Formula & Theory & Remark & CBM of the second layer relative to the first layer [eV] \\
\hline
Ca0.5Pb0.5Zr0.75Sn0.25O3/PbHfO3 on SrSnO3(001) & an ML model of a dielectric-dependent hybrid with spin–orbit coupling & this method failed a lab check & -1.23 \\
Sr₀.₅Pb₀.₅Hf₀.₂₅Ge₀.₇₅O₃/YIn₀.₂₅Al₀.₇₅O₃ interface grown on Sr₀.₅Ba₀.₅Hf₀.₂₅Ge₀.₇₅O₃(001) & an ML model of a dielectric-dependent hybrid with spin–orbit coupling & this method failed a lab check & 2.43 \\
KNbO3/PbZr0.25Ti0.75O3 on BiScO3(001) & an ML model of a dielectric-dependent hybrid with spin–orbit coupling & this method failed a lab check & 0.35 \\
β-Al₁.₂₅In₀.₅Ga₀.₂₅O₃/β-Ga₀.₅Al₁.₅O₃ interface grown on β-Al₁.₅In₀.₅O₃(001) & an ML model of a dielectric-dependent hybrid with spin–orbit coupling & this method failed a lab check & 0.82 \\